ML estimates for known or invented materials:

ML-r²SCAN+U run on CsMoTcO7 in Pnnm (remark: without LO-TO splitting) finished: top optical phonon = 1013 cm-1
ML-r²SCAN+rVV10 run on stage-1 LiC6 (remark: without LO-TO splitting) finished: top optical phonon = 1425 cm-1
ML-r²SCAN run on Lu2ScAlO6 in P2_1/c (remark: without LO-TO splitting) finished: top optical phonon = 690 cm-1
ML-r²SCANh run on Al2ZnGa2P2S4 in Cmc2_1 (remark: without LO-TO splitting) finished: top optical phonon = 484 cm-1
ML-HSEsol run on Sr2H2O in Ibam (remark: without LO-TO splitting) finished: top optical phonon = 987 cm-1
ML-r²SCAN run on Fe(IO3)3 in P6_3 (remark: without LO-TO splitting) finished: top optical phonon = 833 cm-1
ML-r²SCAN run on Ac3ScS6 in R3m (remark: without LO-TO splitting) finished: top optical phonon = 325 cm-1
ML-HSE run on Lu4Sc4GeSn7O24 in P-1 (remark: without LO-TO splitting) finished: top optical phonon = 740 cm-1
ML-r²SCAN+rVV10 run on Ba2HgAsN in P2_1/m (remark: without LO-TO splitting) finished: top optical phonon = 569 cm-1
ML-r²SCAN run on Ti15Nb5Zn9Fe3 in I4/mcm (remark: without LO-TO splitting) finished: top optical phonon = 335 cm-1
ML-r²SCAN run on Ba2Sr2HfN4 in P21 (remark: without LO-TO splitting) finished: top optical phonon = 666 cm-1
ML-PBEsol+U run on ScSnMoO6 in P4_2nm (remark: without LO-TO splitting) finished: top optical phonon = 790 cm-1
ML-r²SCAN run on Cu2CoNbO6 in P6_3/mmc (remark: without LO-TO splitting) finished: top optical phonon = 798 cm-1
ML-r²SCAN+U run on apatite-type Ba5(PO4)3Br (remark: without LO-TO splitting) finished: top optical phonon = 1083 cm-1
ML-HSE06+D3 run on HgS in P3_221 (remark: without LO-TO splitting) finished: top optical phonon = 350 cm-1
ML-r²SCAN run on Cu3MgTe4 in P-43m (remark: without LO-TO splitting) finished: top optical phonon = 253 cm-1